Estimates, from a fitted model

# ML-estimated elastic constant C44 [GPa]; ML-estimated Debye temperature [kelvins]; ML-estimated formation enthalpy [eV/atom]; ML-estimated bulk modulus [GPa]
MgSi2 (magnesium silicide) = 30.8, 462, -0.03, 63
LaB2 (lanthanum boride) = 100, 533, -0.55, 127
K1 Na1 S4 Se1 = 8.5, 210, -0.66, 16.7
Hf0.77Y0.23O1.909 = 85, 468, -3.87, 180
BaCl0.05F1.95 = 24.2, 281, -4.17, 57
CaHo6C3F8 = 49.8, 377, -3.05, 108
K2 Li2 O10 Te3 Y2 = 22.7, 302, -2.22, 47.2
N1 Si1 = 39.9, 672, -1.19, 87
HfN0.7736C0.1934 = 161, 452, -1.82, 269
Cs1 Dy2 P2 S10 Y1 = 19.4, 249, -1.50, 34.7
ZnIr intermetallic = 120, 330, -0.23, 221
Lu3HgCl11 = 8.6, 149, -2.16, 20.6
Ca5P3BrO12 [P63/m] = 39.5, 510, -3.22, 90
cesium trifluorozincate = 22.3, 272, -2.86, 43.3
Na2InAsO5 = 35.8, 378, -1.90, 69
ZrC0.893N0.047 = 164, 695, -1.09, 223
Cs3Cr2F9 = 13.6, 225, -3.09, 23.4
HfTa0.96Si0.04 = 45.0, 187, -0.10, 143
Hg2CuSe3 (mercury copper selenide) = 21.9, 168, -0.23, 57
lithium aluminum disulfide = 34.0, 420, -1.50, 50
Y0.25Hf0.75O1.909 (yttrium hafnium oxide) = 87, 470, -3.88, 178
CaAg2O1.75S0.25 = 32.3, 268, -1.46, 84
YbC12 (ytterbium carbide) = 44.8, 657, -0.03, 157
Ca3Mn6GaSb7 (calcium manganese gallium antimonide) = 23.8, 234, -0.53, 42.0
Dy1 Ge2 Os2 = 62, 266, -0.46, 161
LaZn10O2 (lanthanum zinc oxide) = 47.2, 327, -0.71, 88
Pr3Mn3Al7Si5 (praseodymium manganese aluminum silicide) = 80, 462, -0.52, 105
La8Au2Pb2O19 (lanthanum gold lead oxide) = 48.6, 327, -2.77, 119
Ge1 Mn2 = 45.4, 360, -0.18, 82
LiSmF4 (lithium samarium fluoride) = 39.0, 370, -4.05, 77
ferric iodide = 7.6, 120, -0.30, 12.8
Li5 Mo4 O16 Y1 [I41/a] = 31.4, 398, -2.38, 54